ML-r2SCAN+rVV10 predicts that amorphous Si0.67Zr0.15Ti0.1B0.08O1.96 (remark: a learned potential made the glass) has a density of 2.70 g/cm³.
ML-r2SCAN with HSE06 band edges gives a Fe-for-Ge substitution (Fe_{Ge}) in orthorhombic BaGe2O5 (No. 64) (remark: further charges may be stable) a transition level above valence band (+1/0) of 1.26 eV.